Predictions of a model fitted to DFT for known or invented materials (not calculations).

ML-r2SCAN+rVV10 run on I4/mmm NbGa3(112) on Fddd BaAu2P4(001) (remark: this method failed a lab check) finished: work of separation = 1.87 J/m²